Properties predicted by machine learning for real and hypothetical materials (not simulated directly):

When Pm-3m TbZn(110) on P63/mmc BN(0001) is calculated with ML-r2SCAN+rVV10 (remark: this method failed a lab check), the work of separation is 0.37 J/m².
We ran ML-r2SCAN+rVV10 on P21/m Zn3Mo2O9(001) on Fm-3m Au(100) (remark: this method failed a lab check) and found that its work of separation is 0.76 J/m².
We ran ML-r2SCAN+rVV10 on a tetragonal CrO2(100)/cubic GaAs(100) junction, coincidence cell 2 (remark: this method failed a lab check) and found that its work of separation is 1.53 J/m².
When a rhombohedral Bi2Se3(0001)/hexagonal Zr2InN(0001) junction is calculated with ML-r2SCAN+rVV10 (remark: this method failed a lab check), the work of separation is 2.93 J/m².